These calculated values have been blurred a little, so none is exact

approximate HSE06 predicts that Be substituting for Ga directly beside the N-on-O substitution in β-Ga2O3 (remark: Be_Ga–N_O(+2) has rearranged away from the named sites; the host may rearrange around Be_Ga–N_O(+2); the host may rearrange around Be_Ga–N_O(+3)) has a +3/+2 level relative to the VBM of 1.34 eV.